Be2Si2As3P in Amm2, at 300 K | ML-r²SCAN | thermal diffusivity due to phonons 50 mm²/s
trigonal Sr5Nb4Se15 in P-3m1, No. 164, for T = 300 K | ML-r²SCAN | thermal diffusivity due to phonons 0.60 mm²/s
hexagonal LaTeF in P-6m2, No. 187, for T = 300 K | ML-r²SCAN | thermal diffusivity due to phonons 3.84 mm²/s
orthorhombic Cs2GeTe3 in Cmc21, No. 36, for T = 300 K | ML-r2SCAN+rVV10 | thermal diffusivity due to phonons 0.334 mm²/s
orthorhombic MgN in P212121, No. 19, for T = 300 K | ML-r²SCAN | thermal diffusivity due to phonons 5.1 mm²/s
trigonal Ca2SeF2 in P-3m1, No. 164, for T = 300 K | ML-r²SCAN | thermal diffusivity due to phonons 2.27 mm²/s
orthorhombic Sn4O2IBrF2 in Pmna, No. 53, for T = 300 K | ML-r²SCAN | thermal diffusivity due to phonons 0.54 mm²/s
Cs2ZrAs2S6 in P-3, at 300 K | ML-r2SCAN+rVV10 | thermal diffusivity due to phonons 0.67 mm²/s
monoclinic LaZrF7 in P21, No. 4, for T = 300 K | ML-r²SCAN | thermal diffusivity due to phonons 0.42 mm²/s
monoclinic AlCrW2S8 in P2/c, No. 13, for T = 300 K | ML-r2SCAN+U | thermal diffusivity due to phonons 10.3 mm²/s
orthorhombic RbK2SeF in Pna21, No. 33, for T = 300 K | ML-r²SCAN | thermal diffusivity due to phonons 0.58 mm²/s
orthorhombic Ca3InP3 in Pnma, No. 62, for T = 300 K | ML-r²SCAN | thermal diffusivity due to phonons 1.41 mm²/s
rhombohedral Na3LaNb3VAs6O28 in R3, No. 146, for T = 300 K | ML-r²SCAN | thermal diffusivity due to phonons 0.57 mm²/s
Rh2(MoO4)3 in R-3, at 300 K | ML-r²SCAN | thermal diffusivity due to phonons 1.50 mm²/s
orthorhombic Cs2Pd3Se4 in Fmmm, No. 69, for T = 300 K | ML-r2SCAN+rVV10 | thermal diffusivity due to phonons 1.42 mm²/s
cubic Cd3ZnTe4 in P-43m, No. 215, for T = 300 K | ML-r2SCAN+rVV10 | thermal diffusivity due to phonons 3.61 mm²/s
monoclinic ZnNiSb2O5 in P21/c, No. 14, for T = 300 K | ML-r2SCAN+U | thermal diffusivity due to phonons 0.97 mm²/s
trigonal HfSeS in P-3m1, No. 164, for T = 300 K | ML-r2SCAN+rVV10 | thermal diffusivity due to phonons 6.0 mm²/s
monoclinic ScGaCoF9 in C2/c, No. 15, for T = 300 K | ML-r2SCAN+U | thermal diffusivity due to phonons 1.31 mm²/s
orthorhombic Cd2Cr3O8 in P2221, No. 17, for T = 300 K | ML-r2SCAN+U | thermal diffusivity due to phonons 1.78 mm²/s
tetragonal Sr5S4Se in I4/mmm, No. 139, for T = 300 K | ML-r2SCAN+rVV10 | thermal diffusivity due to phonons 6.3 mm²/s
Cu2BrCl3 in P21/c, at 300 K | ML-r²SCAN | thermal diffusivity due to phonons 0.74 mm²/s
rhombohedral SrCaTe2 in R-3m, No. 166, for T = 300 K | ML-r2SCAN+rVV10 | thermal diffusivity due to phonons 5.9 mm²/s
rhombohedral MgGa2S4 in R-3m, No. 166, for T = 300 K | ML-r2SCAN+rVV10 | thermal diffusivity due to phonons 9.1 mm²/s
tetragonal YLu3AlN5 in P-4m2, No. 115, for T = 300 K | ML-r²SCAN | thermal diffusivity due to phonons 5.0 mm²/s
orthorhombic NdErS3 in Cmcm, No. 63, for T = 300 K | ML-r²SCAN | thermal diffusivity due to phonons 1.79 mm²/s
monoclinic MgCdO2 in C2/m, No. 12, for T = 300 K | ML-r²SCAN | thermal diffusivity due to phonons 3.10 mm²/s
triclinic Cs2Na2BeGaAgSe7 in P-1, No. 2, for T = 300 K | ML-r²SCAN | thermal diffusivity due to phonons 0.358 mm²/s
tetragonal Nb2OsPtSn2 in I-42d, No. 122, for T = 300 K | ML-r²SCAN | thermal diffusivity due to phonons 6.2 mm²/s
tetragonal LaOI in P4/nmm, No. 129, for T = 300 K | ML-r²SCAN | thermal diffusivity due to phonons 3.57 mm²/s
monoclinic GeWO4 in C2/c, No. 15, for T = 300 K | ML-r²SCAN | thermal diffusivity due to phonons 1.62 mm²/s
rhombohedral Sr3GdRhO6 in R-3c, No. 167, for T = 300 K | ML-r²SCAN | thermal diffusivity due to phonons 2.09 mm²/s